Estimates for ideal, clean interfaces

Calculations on C2/m CuAl (001)/P6/mmm NdGa2 (0001) with estimated r2SCAN+rVV10 yield a W_sep of 2.84 J/m2.
With estimated r2SCAN+rVV10, we obtain for P42/n Hf3Ge (110)/P63mc GaN (10-10) (remark: this method failed a lab check: work of separation) a W_sep of 3.29 J/m2.
With estimated r2SCAN+rVV10, we obtain for I41/amd WB (001)/Cmcm Pd3S (001) a W_sep of 2.75 J/m2.
Calculations on R-3m AgScO2(01-12) on Fm-3m KBr(100) with estimated r2SCAN+rVV10 yield a W_sep of 0.41 J/m2.
Calculations on Fm-3m Ar(111) on P42/mnm GeO2(100) with estimated r2SCAN+rVV10 yield a W_sep of 0.14 J/m2.
Calculations on Pnma Ni2Si (100)/Fdd2 Sr3As4 (010) with estimated r2SCAN+rVV10 (remark: this method failed a lab check: work of separation) yield a W_sep of 1.73 J/m2.
Calculations on Ibam SiSe2(110) on Fm-3m LiCl(100) with estimated r2SCAN+rVV10 yield a W_sep of 0.18 J/m2.
Calculations on Pm-3m ScPt (110)/Cmcm CaAg (001) with estimated r2SCAN+rVV10 yield a W_sep of 1.73 J/m2.
With estimated r2SCAN+rVV10, we obtain for Pm-3m LaCd (110)/P4/nmm CaHCl (001) (remark: this method failed a lab check: work of separation) a W_sep of 0.45 J/m2.
With estimated r2SCAN+rVV10, we obtain for P-3m1 MgBr2 (0001)/Pnma SrGd2O4 (100) a W_sep of 0.25 J/m2.
Calculations on P63/mmc Sr (10-11)/Fm-3m Pt (111) with estimated r2SCAN+rVV10 yield a W_sep of 3.08 J/m2.
With estimated r2SCAN+rVV10, we obtain for F-43m BN (110)/P-3m1 Li2CeN2 (0001) a W_sep of 1.11 J/m2.
With estimated r2SCAN+rVV10, we obtain for In (101) deposited on Mg-terminated cubic perovskite-structured KMgF3 (001) (remark: this method failed a lab check: a work of adhesion's change between two substrates) a W_sep of 0.31 J/m2.
With estimated r2SCAN+rVV10, we obtain for P4/nmm CuMnAs (001)/P4/nmm BaHI (001) (remark: this method failed a lab check: work of separation) a W_sep of 0.45 J/m2.
Calculations on Pm-3m ScF3(110) on Pnma Ca3AsN(100) with estimated r2SCAN+rVV10 yield a W_sep of 0.66 J/m2.
With estimated r2SCAN+rVV10, we obtain for Co (0001) deposited on scheelite-structured PbWO4 (001) (remark: this method failed a lab check: a work of adhesion's change between two substrates) a W_sep of 0.88 J/m2.